# Values estimated by a neural network

formula & method & remark & interfacial cleavage energy [J/m2] \\
\hline
Fe(110)/Sr-terminated SrHfO$_{3}$(101) & ML-r²SCAN+rVV10 & this method failed a lab check & 1.3 \\